Values estimated by a neural network for real and hypothetical materials.

- rhombohedral KNiAsO4 (R-3), (0001) surface: ML-r2SCAN+U E_vac − E_VBM 4.71 eV
- NH4NiF3 (P42/mnm), (110) surface: ML-r2SCAN+rVV10 E_vac − E_VBM 6.33 eV
- monoclinic SnAs2 (P2_1/c), (1 0 0) surface: ML-r²SCAN E_vac − E_VBM 4.97 eV
- orthorhombic K5P2I2 (Cmce), (1 0 0) surface: ML-r2SCAN+rVV10 E_vac − E_VBM 2.61 eV
- tetragonal Ag2WS4 (I-42m), (0 0 1) surface: ML-r2SCAN+D4 E_vac − E_VBM 5.88 eV
- monoclinic Bi2Si2O7 (P2_1/c), (1 0 -2) surface: ML-r²SCAN E_vac − E_VBM 5.50 eV
- KCaRhH6 (F-43m), (110) surface: ML-r²SCAN E_vac − E_VBM 5.19 eV
- BiVO4 (I41/amd), (101) surface: ML-r2SCAN+rVV10 E_vac − E_VBM 6.33 eV
- hexagonal NaBaTaPuO6 (P6_3mc), (10-10) surface: ML-r²SCAN E_vac − E_VBM 3.88 eV
- monoclinic C4H10N2O (P2_1/c), (0 0 1) surface: ML-r²SCAN E_vac − E_VBM 5.47 eV
- Ca3CO (R-3m), (11-20) surface: ML-r²SCAN E_vac − E_VBM 2.14 eV
- Mg4CaO4(OH)2 (P-3), (0001) surface: ML-r2SCAN+U+rVV10 E_vac − E_VBM 4.09 eV